Estimated by a model fitted to DFT

niobium(110)/spinel-type zinc gallate (001) interface by ML-predicted r²SCAN+rVV10 (remark: this method failed a lab check: a work of adhesion's change between two substrates) => work of separation 1.88 J/m²
zinc germanium phosphide (100) on top of Ge2ON2(110) by ML-predicted r²SCAN+rVV10 => work of separation 1.89 J/m²
Hf3Si2(100) on top of Mo3Ge(110) by ML-predicted r²SCAN+rVV10 => work of separation 4.5 J/m²
Pt3Si(110) on top of AuSn4(110) by ML-predicted r²SCAN+rVV10 => work of separation 2.09 J/m²